# Neural-network predictions for real and hypothetical materials

Within ML-r2SCAN meta-GGA, the (01-1) face of Ca5Sr2GeN6 [P-1] is found to have a surface energy of 0.93 J/m2.
Within ML-r2SCAN meta-GGA, the (110) face of Zr3TiB4 [Pmm2] is found to have a surface energy of 2.58 J/m2.
The (011) surface of Fr(NH3)NH2 [Pnma] was studied in ML-r2SCAN meta-GGA, where its surface energy equals 0.12 J/m2.
Within ML-r²SCAN+rVV10, the (001) face of PdRb6Ge4Cl24 [Cm] is found to have a surface energy of 0.14 J/m2.
The (010) face of Bi2CuPt3 [Cmcm] was studied in ML-r²SCAN+rVV10, where its surface energy equals 0.87 J/m2.
Within ML-r2SCAN meta-GGA, the (10-14) face of W3As4 [P-6m2] is found to have a surface energy of 1.49 J/m2.
Within ML-r2SCAN meta-GGA, the (121) face of Pd3LiS4 [P42/m] is found to have a surface energy of 0.73 J/m2.
Within ML-r2SCAN meta-GGA, the (010) surface of MnCo2Zn2 [Cmmm] is found to have a surface energy of 1.42 J/m2.